Estimates, from a fitted model

Columns: ML-estimated formation enthalpy [eV per atom]; ML-estimated bulk modulus [GPa]; ML-estimated highest phonon frequency [meV]; ML-estimated Debye temperature θ_D [K]
C2 La2 O7 -2.81 90 190 401
Al1 Ni2 (I4/mmm) -0.48 169 44 442
K2 S4 W1 -1.05 15.9 61 168
Fe1 Ga7 Se12 -0.72 43.2 35 237
Cu2W 0.15 205 33 360
C3 Ga5 0.14 126 85 474
Nb10 Re1 -0.07 192 29 282
Ag3SbSe3 -0.18 26.4 27 116
Ba5 Ir3 O12 -2.08 114 84 295
Ru1 Tl1 0.33 132 26 222
B4 Li2 Te7 -0.20 24.0 93 182
R-3 TiP3 -0.68 107 59 543
Pt5 Ta1 (Cmmm) -0.48 272 23 266
zirconium monogermanide -0.92 130 33 416
Cd1 Li1 O2 -1.49 94 72 398
Ba1 Cl6 Ti1 (R-3m) -2.20 23.2 45 209
As3 Se4 -0.16 16.1 35 174
Mn1 Mo2 Si2 -0.43 214 60 537
Ni1 W3 0.04 314 34 356
Ba2 I2 O9 -1.38 47.0 100 257
Cd3 Mg4 O32 P10 -2.56 92 150 527
Bi2 Eu1 -0.75 42.9 14 140
NiH2Cl2O -1.04 25.2 260 294
Fe1 Sc1 -0.16 100 32 391